Estimates, from a fitted model

Columns: ML-estimated band gap [eV]; ML-estimated bulk modulus [GPa]; ML-estimated volume per atom [Å^3]
Rb7Zr3V3Ge3O23 = 3.36, 57, 16.1
In2Li2O0.6Se5.4Si = 2.65, 33.2, 24
monoclinic GeN0.03As0.97 [C2/m] = 0.92, 36.9, 23
ZnBiO2Br = 3.00, 48.4, 18.8
Li0.4Na0.6BrO3 = 5.72, 29.8, 14.4
ErAg3Ge2P2S4 = 1.63, 61, 20
tetragonal Ca2Cu3Cl2O4 [I4/mmm] = 1.60, 52, 15.7
orthorhombic TiGa2O5 (titanium gallium oxide) [Cmcm] = 3.57, 169, 11.0